Provenance: each value below was estimated by a machine-learned model emulating the named method, and none was calculated or measured. Some random noise has been added.

We consider the Au_i defect at the junction of VSi$_{2}$ (CrSi2 type) and Ge(100) (remark: an idealized interface), for which the ML-estimated r2SCAN best-site segregation energy (interface minus semiconductor interior) is -2.95 eV.
Checked the ML-estimated r2SCAN interface segregation energy for S substituting for Si at the interface that Si(110) forms with Nb (remark: an idealized interface) and got -2.7 eV.
In this work, the segregation energy (final minus initial energy as the dopant leaves the semiconductor interior for the best interface site) for one Zn atom in an interstitial position at the boundary between SiGe(100) and a film of Sc$_{5}$Si$_{3}$ (Mn5Si3 type) (remark: an idealized interface) at the ML-estimated r2SCAN level is -2.0 eV.
In this work, the best-site segregation energy for one Ta atom in an interstitial position located at the Si(100)/Rh (fcc) boundary (remark: an idealized interface) at the ML-estimated r2SCAN level is -2.73 eV.
For the best-site segregation energy (interface minus semiconductor interior) of interstitial Ti in the interfacial region of ScSi/Si(111) (remark: an idealized interface), ML-estimated r2SCAN yields about -1.36 eV.
Method: ML-estimated r2SCAN; property: segregation energy per atom (most stable interface position minus a position inside the semiconductor); structure: a single Sc interstitial at the W/Si(100) interface (remark: an idealized interface); value: -2.4 eV.
The segregation energy (minimum dopant energy over interface sites minus its energy within the semiconductor) that ML-estimated r2SCAN assigns to an interstitial Hf atom at an interface site in the W/Si(111) stack (remark: an idealized interface) is -2.50 eV.
With ML-estimated r2SCAN, the dopant segregation energy (best interface site relative to the semiconductor interior, negative if the interface is preferred) for the Mg_Si substitutional defect sitting between the Pt$_{2}$Ge film and the Si(100) surface (remark: an idealized interface) is -3.95 eV.
ML-estimated r2SCAN predicts the interfacial segregation energy (energy at the preferred interface site, taking the semiconductor interior as zero) for substitutional Sb on the Si site at the plane of contact between Zr$_{5}$Ge$_{3}$ (Mn5Si3 type) and SiGe(110) (remark: an idealized interface) to be about -1.17 eV.
